Estimated by a model fitted to DFT

aluminum nitride, O in an interstitial position neighboring a La-on-Al substitution (O(i)–La(Al)) by estimated HSE06 hybrid DFT (remark: shallow levels aren't counted) → transition level above valence band (0/-2) 3.09 eV
silicon, Ni in an interstitial position neighboring a single vacancy (Ni(i)–Va(Si)) by ML-HSE06 hybrid DFT (remark: shallow levels aren't counted) → transition level above valence band (-1/-2) 0.97 eV
germanium, substitutional Te impurity neighboring a substitutional S impurity (Te(Ge)–S(Ge)) by estimated HSE06 hybrid DFT (remark: shallow levels aren't counted) → transition level above valence band (+2/0) 0.65 eV
monoclinic ZrO2 (P21/c), Re on Zr's site next to interstitial Li by ML-HSE06 hybrid DFT (remark: shallow levels aren't counted) → transition level above valence band (+1/0) 4.41 eV
4H-silicon carbide, Be-on-C substitution neighboring an Al-on-C substitution (Be(C)–Al(C)) by ML-predicted HSE06 hybrid DFT (remark: shallow levels aren't counted) → transition level above valence band (+1/0) 1.01 eV
rutile stannic oxide, C in an interstitial position neighboring a W-on-Sn substitution (C(i)–W(Sn)) by ML-estimated HSE06 hybrid DFT (remark: shallow levels aren't counted) → transition level above valence band (+4/+2) 1.59 eV
wurtzite GaN (P63mc), C on N's site next to Hf on Ga's site by ML-estimated HSE06 hybrid DFT (remark: shallow levels aren't counted) → transition level above valence band (+1/0) 0.32 eV
bixbyite In2O3 (Ia-3), C on In's site next to Hf on In's site by ML-estimated HSE06 hybrid DFT (remark: shallow levels aren't counted) → transition level above valence band (+2/+1) 2.59 eV
sinoite (disilicon dinitride oxide), Cu in an interstitial position neighboring a Li-on-Si substitution (Cu(i)–Li(Si)) by surrogate HSE06 hybrid DFT (remark: shallow levels aren't counted) → transition level above valence band (+2/+1) 0.1 eV
IGZO (P2/m), vacant In site neighboring a Sr-on-Zn substitution (Va(In)–Sr(Zn)), alloy with ordered site occupancy by estimated HSE06 hybrid DFT (remark: shallow levels aren't counted) → transition level above valence band (0/-2) 1.49 eV
monoclinic gallium(III) oxide, Mn-on-Ga substitution neighboring a Br-on-O substitution (Mn(Ga)–Br(O)) by ML-estimated HSE06 hybrid DFT (remark: shallow levels aren't counted) → transition level above valence band (+1/0) 2.29 eV
monoclinic hafnia (P21/c), Re-on-Hf substitution neighboring a Fe-on-Hf substitution (Re(Hf)–Fe(Hf)) by ML-estimated HSE06 hybrid DFT (remark: shallow levels aren't counted) → transition level above valence band (+2/+1) 2.07 eV
gallium(III) arsenide, Ge-on-Ga substitution neighboring a Cu-on-Ga substitution (Ge(Ga)–Cu(Ga)) by surrogate HSE06 hybrid DFT (remark: shallow levels aren't counted) → transition level above valence band (0/-1) 0.26 eV
α-quartz silicon dioxide (P3221), Na-on-Si substitution neighboring a Ge-on-Si substitution (Na(Si)–Ge(Si)) by surrogate HSE06 hybrid DFT (remark: shallow levels aren't counted) → transition level above valence band (-1/-2) 3.43 eV
bromellite (beryllia), Co in an interstitial position neighboring a La-on-Be substitution (Co(i)–La(Be)) by ML-estimated HSE06 hybrid DFT (remark: shallow levels aren't counted) → transition level above valence band (-2/-3) 9.53 eV
cubic calcium fluoride, Lu-on-Ca substitution neighboring a C-on-F substitution (Lu(Ca)–C(F)) by estimated HSE06 hybrid DFT (remark: shallow levels aren't counted) → transition level above valence band (+4/+2) 3.66 eV
diamond (carbon), Na in an interstitial position neighboring K in an interstitial position (Na(i)–K(i)) by estimated HSE06 hybrid DFT (remark: shallow levels aren't counted) → transition level above valence band (+2/0) 4.65 eV
cubic Y2O3 (Ia-3), interstitial Co next to interstitial Mn by ML-predicted HSE06 hybrid DFT (remark: shallow levels aren't counted) → transition level above valence band (+3/+2) 2.25 eV
theta-aluminum oxide, Mn in an interstitial position neighboring a Nb-on-Al substitution (Mn(i)–Nb(Al)) by ML-estimated HSE06 hybrid DFT (remark: shallow levels aren't counted) → transition level above valence band (+4/+3) 2 eV
ordered Hf0.5Zr0.5O2 (Pc), K in an interstitial position neighboring an As-on-Hf substitution (K(i)–As(Hf)), alloy with ordered site occupancy by ML-HSE06 hybrid DFT (remark: shallow levels aren't counted) → transition level above valence band (+2/0) 3.26 eV
beta-Si3N4 (P63/m), interstitial O next to interstitial Si by surrogate HSE06 hybrid DFT (remark: shallow levels aren't counted) → transition level above valence band (-1/-2) 4.68 eV
rutile TiO2 (P42/mnm), Sn on Ti's site next to interstitial vanadium (V, which isn't a vacancy) by estimated HSE06 hybrid DFT (remark: shallow levels aren't counted) → transition level above valence band (+3/+2) 2.02 eV
2H-molybdenum disulphide, F-on-S substitution neighboring a Be-on-Mo substitution (F(S)–Be(Mo)) by surrogate HSE06 hybrid DFT (remark: shallow levels aren't counted) → transition level above valence band (-1/-2) 0.74 eV
cuprite (copper(I) oxide), Cu interstitial neighboring a Ca-on-Cu substitution (Cu(i)–Ca(Cu)) by ML-predicted HSE06 hybrid DFT (remark: shallow levels aren't counted) → transition level above valence band (+2/0) 0.95 eV